LiYSc₃Pt₄O₆ (No. 115)
functional: ML-DFT (r2SCAN)
formation energy from the elements: -2.55 eV/atom

Ba₂AlGeP (No. 11)
functional: ML-r²SCAN+rVV10
shear modulus: 17.5 GPa

NaLi2Sb (Fm-3m)
functional: ML-hybrid DFT (HSE06)
ε_inf: 7.83

KCaCl₃F₁₈ (No. 143)
functional: ML-DFT (r2SCAN)
ε(0): 6.30

fluorite ThO₂ (111) contacted by orthorhombic PtSi (100)
functional: ML-r²SCAN+rVV10 with HSE06 band edges
remark: this method failed a lab check
n-type SBH: 2.34 eV

Ca₂N₂Se (No. 194), nitrogen vacancy
functional: ML-r²SCAN with HSE06 band edges
remark: further charges may be stable
transition level ε(+1/0) measured from the VBM: 1.26 eV

Bi (bismuth) (No. 166), dilute Si solute
functional: ML-r²SCAN+rVV10
solution energy E_sol (elemental solute reference): 1.23 eV

cubic CsPbBr₃ (110) on top of tetragonal YPO₄ (100)
functional: ML-r²SCAN+rVV10
remark: this method failed a lab check
work of separation W_sep: 0.60 J/m²

Sc₃Au₂In (No. 123)
functional: ML-DFT (r2SCAN)
formation energy from the elements: -0.74 eV/atom

RhSn₄/AlN (0001)
functional: ML-DFT (r2SCAN)
γ_int: 1.86 J/m²

orthorhombic Zn₂SnO₄ (100) [spinel (110)] grown on orthorhombic Cs₂P₃ (100)
functional: ML-r²SCAN+rVV10 with HSE06 band edges
band offset VBM(Zn₂SnO₄) − VBM(Cs₂P₃): -2.64 eV

Y₃Ag₃TiTe₈ (No. 166)
functional: ML-r²SCAN+rVV10
estimated bandgap energy: 0.23 eV

Mg38TeO31S6 (P-6), (12-30) surface
functional: ML-DFT (r2SCAN)
surface energy per unit area: 1.19 J/m²

W (tungsten) (No. 229), dilute Sn solute
functional: ML-DFT (r2SCAN)
solution energy E_sol (elemental solute reference): 1.84 eV

Li2ZnHfZrN4 (P21/m), neutral N vacancy, N-rich
functional: ML-DFT (r2SCAN)
formation energy: 3.32 eV

Y₅AgSi₂ (321) (No. 140)
functional: ML-DFT (r2SCAN)
workfunction: 3.19 eV

52.6ZrO₂·33.1TiO₂·14.3Bi₂O₃ glass
functional: ML-r²SCAN+rVV10
remark: a learned potential made the glass
ρ: 6.03 g/cc

Ag₇In₈RuSe₄S₁₂ (No. 2)
functional: ML-DFT (r2SCAN)
formation energy from the elements: -0.50 eV/atom

Li30Fe3Ni2O20 (Pnma), at 300 K
functional: ML-r²SCAN+U
κ_L (isotopically pure): 2.87 W/mK

Ca6LaY2Pa3Sb12 (P-1)
functional: ML-r²SCAN+rVV10
remark: without LO-TO splitting
highest-frequency Γ mode without LO–TO splitting: 195 cm-1

Fe₆₀Y₆B₃₄ glass
functional: ML-DFT (r2SCAN)
remark: a learned potential made the glass
ρ: 6.66 g/cc

ZrTi₅Ni₃Au (No. 123)
functional: ML-r²SCAN+rVV10
shear modulus: 52 GPa

52ZrO₂·43SiO₂·5TiO₂ glass
functional: ML-r²SCAN+rVV10
remark: a learned potential made the glass
ρ: 3.95 g/cc

ordered SiSe₀.₅S₁.₅ (No. 8), substitutional arsenic impurity at the silicon site
functional: ML-r²SCAN+rVV10 with HSE06 band edges
remark: further charges may be stable
transition level ε(0/-1) measured from the VBM: 1.95 eV

Sr₆La₄Ag₅Sb₂₀Au₁₅ (No. 115)
functional: ML-DFT (r2SCAN)
estimated bandgap energy: 0.00 eV

Al₀.₆Mg₀.₄O₁.₃ on a Ge substrate
functional: ML-r²SCAN with hybrid band edges
remark: a learned potential made the glass; this method failed a lab check
band offset CBM(Al₀.₆Mg₀.₄O₁.₃) − CBM(Ge): 2.68 eV

TlCuNpS3 (Cmcm)
functional: ML-DFT (r2SCAN)
hole effective mass: 2.55 m₀

Cs2RuCl7 (Pnma)
functional: ML-r²SCAN+U
formation energy from the elements: -1.40 eV/atom

K(110) on Mo2C(101) (ζ-Fe2N structure)
functional: ML-r²SCAN+rVV10
remark: this method failed a lab check
work of separation W_sep: 1.12 J/m²

NaAuHfO₃ (No. 12)
functional: ML-hybrid DFT (HSE06)
estimated bandgap energy: 3.04 eV

Fm-3m Be2C(111) on Fd-3m Si(111)
functional: ML-r²SCAN+rVV10 with HSE06 band edges
band offset VBM(Be₂C) − VBM(Si): -0.16 eV

Ba3Sr4O7 (Immm), Ti on Sr's site
functional: ML-r²SCAN with HSE06 band edges
remark: further charges may be stable
transition level ε(+1/0) measured from the VBM: 3.72 eV